Crystal, Space group, Case, Theory, Remark, Result
LaY2P3, Immm, -, ML-r2SCAN+rVV10, -, lowest plasmon energy ħω_pl 13 eV
Hg32Cd6RuSbSe40, P2, -, ML-r2SCAN+rVV10, -, absolute DOS spin polarization at EF 1 %
SrPt2GaGe, P4/nmm, -, ML-r2SCAN, -, density of states at the Fermi energy including spin-orbit interaction 0.54 per eV per atom
Rb7Li14TaB7AuO24, P1, -, ML-r2SCAN, -, constant-volume specific heat capacity at 298 K 0.60 J/(g K)
NiRh2Cu2, Ibam, -, ML-r2SCAN, -, interband contribution to ε2 at 0.5 eV 133
MgAtCl, C2/m, -, ML-r2SCAN + SOC, -, spin-splitting coefficient αVB 0.000 eV Å
In0.8125Al0.125Ga0.0625As/GaSb on InP(001), -, -, ML-HSE06 + SOC, -, predicted band gap Eg of In0.8125Al0.125Ga0.0625As 0.6 eV
Ca3Au4In2, C2/m, -, ML-r2SCAN, -, wavelength at the reflectance minimum 606 nm
PtIr4, I4/m, -, ML-r2SCAN, -, elastic stiffness C44 227 GPa
Ca2Mg3Ti6Ge4Mo2Au, P-4m2, -, ML-r2SCAN, -, max. plasma freq. 2.7 eV
Ti4CP2Ru, P-3m1, -, ML-r2SCAN, -, interband contribution to ε2 at 3 eV 16
Sr3Mn2In4, C2/m, -, ML-r2SCAN, -, E_coh 2.8 eV per atom
Lu2Mg3O6, C2/m, -, ML-r2SCAN, -, electron DOS effective mass 0.4 m_0
Rb2ErGaSe2S2, P-1, -, ML-r2SCAN and r2SCAN+rVV10, -, refr. index 2.1
CsZn2GaO4, Pmn21, -, ML-r2SCAN, -, total magnetic moment per atom 0.00 μ_B/atom
C6H2TlO4S, Pbcm, -, ML-r2SCAN+rVV10, -, predicted V(∂Eg^dir/∂V) 1.8 eV
Y2ScRh5Si2, P4/mbm, -, ML-r2SCAN, -, unscreened free-carrier plasma energy ħω_p 3.9 eV
Ba2Cu4Mn3Ga, C2/m, -, ML-r2SCAN, -, elastic stiffness C44 27 GPa
CsPaSnO5, C2/c, -, ML-r2SCAN + SOC, -, conduction band spin-splitting energy 0 meV
MgCd3Se4, I-42m, at T = 300 K, ML-r2SCAN+rVV10, -, CV per unit volume 1.4 MJ/(m³ K)
Li2NpSe3, C2/m, -, ML-r2SCAN+rVV10 shifted to the HSE06 gap, -, 589 nm birefringence 0.3
KSrBr3, Pnma, -, ML-r2SCAN+rVV10, -, largest frequency gap in the phonon band structure 5 cm^-1
Na2MgSiSe4, Pmn21, -, ML-r2SCAN, -, Debye temperature θD from the average phonon frequency 339 K
Sc10MnZnCu4Si4, P4/mmm, -, ML-r2SCAN, -, bulk modulus B 91 GPa
Na3Tl3Se4S2, P-62m, -, ML-r2SCAN+rVV10, -, energy spacing of the two uppermost valence bands 0.01 eV
CoNiSi2(110) surface, Cmcm, -, ML-r2SCAN, -, isotropic part of the surface stress tensor (positive for tension) 1.2 N/m
Ca2IrAg3Bi4, P-4m2, -, ML-r2SCAN, -, product of bulk resistivity and mean free path (ρ0λ) along the optimal axis 15 ×10⁻¹⁶ Ω m²
NiSn18Pd12Pt2, Imm2, -, ML-r2SCAN, "probably metallic, and in good metals electrons carry most of the heat", minimum phonon thermal conductivity 0.60 W/m-K
BiSb2As, R3m, -, ML-r2SCAN+rVV10, -, interband contribution to ε2 at 2 eV 32
BaSr2SnCu, P4/mmm, -, ML-r2SCAN, -, Js 0.02 T
FeNi3C2, Pm, -, ML-r2SCAN, -, Young modulus 214 GPa
Nb2VOs8, P1, -, ML-r2SCAN, -, interband contribution to ε2 at 0.5 eV 127